# ML estimates for known or invented materials (not simulated directly)

At the ML-r²SCAN level, Nb<sub>2</sub>V<sub>5</sub>Mo<sub>6</sub>Pd<sub>3</sub> [Pm, #6] shows an intrinsic resistivity at 300 K of 63 μΩ cm.
According to ML-PBEsol, Hf<sub>6</sub>ScPaZn<sub>10</sub> [R-3m, #166] has an intrinsic resistivity at 300 K of 60 μΩ cm.